Estimates for ideal, clean interfaces

1. VIr3(100) on a strontium cyanamide (01-12) substrate: ML-r2SCAN+rVV10 (remark: this method failed a lab check: work of separation) work of separation W_sep 1.36 J/m2
2. tetragonal germanium dioxide (100) on a titanium dioxide (110) (P42/mnm) substrate: ML-r2SCAN+rVV10 work of separation W_sep 0.39 J/m2
3. thorium monoselenide (100) on a PtCoO2(0001) substrate: ML-r2SCAN+rVV10 work of separation W_sep 4.83 J/m2
4. Rb2Se3(010) on an AgLaOS(001) substrate: ML-r2SCAN+rVV10 work of separation W_sep 0.97 J/m2
5. Ni(111) on N-ended TaN(10−12) (tungsten carbide structure): ML-r2SCAN+rVV10 (remark: this method has passed no lab check, and failed one on pairs that react) work of separation W_sep 2.88 J/m2
6. LaPt2(100) on a scandium digermanide (001) substrate: ML-r2SCAN+rVV10 work of separation W_sep 2.4 J/m2
7. I41md NbAs(103) on P63/m LaBr3(11-20): ML-r2SCAN+rVV10 (remark: this method failed a lab check: work of separation) work of separation W_sep 0.36 J/m2
8. NbRu(110) on a hexagonal cadmium selenide (10-10) substrate: ML-r2SCAN+rVV10 (remark: this method failed a lab check: work of separation) work of separation W_sep 1.92 J/m2
9. copper(111) on an Y4C5(110) substrate: ML-r2SCAN+rVV10 work of separation W_sep 2.29 J/m2
10. P63mc CdS(11-20) on P63mc CuI(10-10): ML-r2SCAN+rVV10 work of separation W_sep 0.3 J/m2
11. LaCu2(10-10) on a hafnium digermanide (021) substrate: ML-r2SCAN+rVV10 work of separation W_sep 2.65 J/m2
12. yttrium orthoaluminate (001) on a Sr2SnS4(100) substrate: ML-r2SCAN+rVV10 work of separation W_sep 0.63 J/m2
13. I-42d CuGaS2(110) on Fm-3m PbSe(100): ML-r2SCAN+rVV10 work of separation W_sep 0.49 J/m2
14. Fddd TiSi2(001) on R-3m Sr2NI(0001): ML-r2SCAN+rVV10 (remark: this method failed a lab check: work of separation) work of separation W_sep 0.43 J/m2
15. VNi3(001) on a thorium monotelluride (100) substrate: ML-r2SCAN+rVV10 work of separation W_sep 4.21 J/m2
16. ThNi2(0001) on an yttrium dihydride (111) substrate: ML-r2SCAN+rVV10 work of separation W_sep 2.68 J/m2
17. ruthenium dioxide (100) on a dimolybdenum carbide (101) substrate: ML-r2SCAN+rVV10 work of separation W_sep 3.67 J/m2
18. Fm-3m Ir(100) on Cmcm YGe(001): ML-r2SCAN+rVV10 work of separation W_sep 4.05 J/m2
19. lanthanum antimonide (100) on a platinum disulfide (0001) substrate: ML-r2SCAN+rVV10 (remark: this method failed a lab check: work of separation) work of separation W_sep 0.65 J/m2
20. niobium monoboride (111) on a bismuth(0001) substrate: ML-r2SCAN+rVV10 work of separation W_sep 1.37 J/m2
21. Ta2Te3(20-1) on a beryllium aluminate (100) substrate: ML-r2SCAN+rVV10 (remark: this method failed a lab check: work of separation) work of separation W_sep 0.5 J/m2
22. tungsten diboride (0001) on a Sc5Si3(0001) substrate: ML-r2SCAN+rVV10 work of separation W_sep 4.15 J/m2
23. platinum manganese (101) on a SrPd2(111) substrate: ML-r2SCAN+rVV10 work of separation W_sep 2.34 J/m2
24. hafnium trisulfide (001) on a Sr4As2O(001) substrate: ML-r2SCAN+rVV10 work of separation W_sep 0.57 J/m2